Crystal; Space group; Functional; Mean electron mass [m_e]
K2HfI6; C2/m, #12; ML-r2SCAN+rVV10; 1.6